| compound | symmetry | system | method | remark | (+/0) defect level above the top of the valence band [eV] |
|---|---|---|---|---|---|
| SrZr4(AsO4)6 | R-3 | Pd replacing O | ML-HSE | further charges may be stable | 3.27 |
| K6Si2O7 | P2_1/c | Cl replacing O | ML-HSE | further charges may be stable | 4.21 |
| CuBSe2 | I-42d | Y on Cu's site | ML-DD-RSH-CAM | further charges may be stable | 1.73 |
| ordered Hf0.875Ti0.125O2 | P1 | Sc replacing Hf | ML-HSE | further charges may be stable | 0.67 |
| KScZrO4 | P-421m | O vacancy | ML-HSE | further charges may be stable | 4.22 |
| ZnO | F-43m | C replacing O | ML-r2SCAN with HSE06 band edges | further charges may be stable | 1.29 |
| MgSiAsP | Cc | Al replacing Mg | ML-HSE | further charges may be stable | 1.84 |
| ScAsO4 | P2_1/c | interstitial O | ML-DD-RSH-CAM | further charges may be stable | 2.76 |
| Ba3CeMgS6 | R-3c | S vacancy | ML-HSE | further charges may be stable | 2.17 |
| AlGaN2 | I-42d | interstitial Mg | ML-DD-RSH-CAM | further charges may be stable | 4.48 |
| Sr2In2O5 | Ima2 | Sn replacing In | ML-r2SCAN with HSE06 band edges | further charges may be stable | 2.30 |
| Ba3Sn2 | P4_32_12 | Sb replacing Sn | ML-DD-RSH-CAM | further charges may be stable | 0.61 |